Surrogate-model predictions

{"formula": "face-centered cubic Pb(100)/orthorhombic CaAg(111) junction", "xc": "surrogate r2SCAN+rVV10", "work of separation (WoS) [J/m²]": 1.2}
{"formula": "cubic LaP(100)/cubic CdSe(110) junction", "xc": "surrogate r2SCAN+rVV10", "work of separation (WoS) [J/m²]": 0.8}
{"formula": "hexagonal LaCu2(0001)/rhombohedral CaCN2(01-12) junction", "xc": "surrogate r2SCAN+rVV10", "remark": "this method failed a lab check: work of separation", "work of separation (WoS) [J/m²]": 0.8}
{"formula": "NaCl-type HgPo(110)/rhombohedral ZnSnF6(01-12) junction", "xc": "surrogate r2SCAN+rVV10", "remark": "this method failed a lab check: work of separation", "work of separation (WoS) [J/m²]": 0.4}
{"formula": "cubic YZn(111)/rhombohedral NaNO3(0001) junction", "xc": "surrogate r2SCAN+rVV10", "remark": "this method failed a lab check: work of separation", "work of separation (WoS) [J/m²]": 2.1}
{"formula": "tetragonal KInTe2(110)/tetragonal AgAlSe2(110) junction", "xc": "surrogate r2SCAN+rVV10", "work of separation (WoS) [J/m²]": 0.8}
{"formula": "cubic antiperovskite Sr3BiN(100)/cubic PrN(100) junction", "xc": "surrogate r2SCAN+rVV10", "work of separation (WoS) [J/m²]": 0.9}
{"formula": "monoclinic Ta2Te3(20-1)/rhombohedral MgAl2Se4(0001) junction", "xc": "surrogate r2SCAN+rVV10", "remark": "this method failed a lab check: work of separation", "work of separation (WoS) [J/m²]": 0.2}
{"formula": "rhombohedral Y2C(10-14)/α-BaCu2Se2(001) junction", "xc": "surrogate r2SCAN+rVV10", "remark": "this method failed a lab check: work of separation", "work of separation (WoS) [J/m²]": 2.5}
{"formula": "monoclinic TaAs2(10-1)/hcp Er(0001) junction", "xc": "surrogate r2SCAN+rVV10", "work of separation (WoS) [J/m²]": 3}
{"formula": "Pm-3m TmAu(100) on I41/amd TiO2(101)", "xc": "surrogate r2SCAN+rVV10", "remark": "this method failed a lab check: work of separation", "work of separation (WoS) [J/m²]": 2.5}
{"formula": "P63/mmc Ti2AlN(0001) on Pm-3m Ti3InN(100)", "xc": "surrogate r2SCAN+rVV10", "work of separation (WoS) [J/m²]": 4}
{"formula": "Sn(100) on Na2O(110) (antifluorite structure)", "xc": "surrogate r2SCAN+rVV10", "remark": "this method failed a lab check: a work of adhesion's change between two substrates", "interfacial cleavage energy [J/m²]": 1}
{"formula": "ZrC(110) covered by Sc(0001)", "xc": "surrogate r2SCAN+rVV10", "remark": "this method has passed no lab check, and failed one on pairs that react", "interfacial cleavage energy [J/m²]": 4.2}
{"formula": "rhombohedral LiRhO2(0001)/4H SiC(0001)A junction", "xc": "surrogate r2SCAN+rVV10", "work of separation (WoS) [J/m²]": 3.1}
{"formula": "hexagonal Ti(0001)/monoclinic Zn2V2O7(021) junction", "xc": "surrogate r2SCAN+rVV10", "remark": "this method failed a lab check: work of separation", "work of separation (WoS) [J/m²]": 4.3}
{"formula": "Fm-3m Al(111) on R-3c RhF3(0001)", "xc": "surrogate r2SCAN+rVV10", "remark": "this method failed a lab check: work of separation", "work of separation (WoS) [J/m²]": 4.7}
{"formula": "tetragonal Ta2Si(211)/hexagonal C(0001) junction", "xc": "surrogate r2SCAN+rVV10", "work of separation (WoS) [J/m²]": 0.5}
{"formula": "hexagonal YCu5(10-10)/A15 Nb3Au(100) junction", "xc": "surrogate r2SCAN+rVV10", "work of separation (WoS) [J/m²]": 3.5}
{"formula": "cubic TiRu(110)/cubic SrPd2(100) junction", "xc": "surrogate r2SCAN+rVV10", "work of separation (WoS) [J/m²]": 3}
{"formula": "body-centered cubic W(110)/cubic AuZn(111) junction", "xc": "surrogate r2SCAN+rVV10", "work of separation (WoS) [J/m²]": 3.4}
{"formula": "cubic CeO2(110)/bixbyite-type Pr2O3(110) junction", "xc": "surrogate r2SCAN+rVV10", "work of separation (WoS) [J/m²]": 2.5}
{"formula": "tetragonal YB4(100)/orthorhombic Ru2Si(001) junction", "xc": "surrogate r2SCAN+rVV10", "work of separation (WoS) [J/m²]": 3.3}
{"formula": "tetragonal Mo2B(101)/cubic LuRh2(111) junction", "xc": "surrogate r2SCAN+rVV10", "work of separation (WoS) [J/m²]": 4.6}
{"formula": "B2 NdCd(110)/monoclinic Y2MoO6(010) junction", "xc": "surrogate r2SCAN+rVV10", "remark": "this method failed a lab check: work of separation", "work of separation (WoS) [J/m²]": 2.1}
{"formula": "P4/mmm TiAlN2(001) [rock salt (100)] on Fd-3m Fe3O4(100)", "xc": "surrogate r2SCAN+rVV10", "work of separation (WoS) [J/m²]": 3.7}
{"formula": "hexagonal NbAu2(10-10)/monoclinic ZnV2O6(001) junction", "xc": "surrogate r2SCAN+rVV10", "remark": "this method failed a lab check: work of separation", "work of separation (WoS) [J/m²]": 2.8}
{"formula": "I4/mcm Ir3Si(001) on Pm-3m TlBr(100)", "xc": "surrogate r2SCAN+rVV10", "remark": "this method failed a lab check: work of separation", "work of separation (WoS) [J/m²]": 0.7}
{"formula": "monoclinic TaSe3(10-1)/rhombohedral Bi2Se3(0001) junction", "xc": "surrogate r2SCAN+rVV10", "remark": "this method failed a lab check: work of separation", "work of separation (WoS) [J/m²]": 0.2}
{"formula": "rhombohedral Bi(01-12)/orthorhombic ZnSb(010) junction", "xc": "surrogate r2SCAN+rVV10", "remark": "this method failed a lab check: work of separation", "work of separation (WoS) [J/m²]": 0.6}
{"formula": "monoclinic Pd5B2(100)/cubic GaAs(110) junction", "xc": "surrogate r2SCAN+rVV10", "remark": "this method failed a lab check: work of separation", "work of separation (WoS) [J/m²]": 1.7}
{"formula": "trigonal CaMg2As2(0001)/hexagonal Li3P(0001) junction", "xc": "surrogate r2SCAN+rVV10", "work of separation (WoS) [J/m²]": 1.5}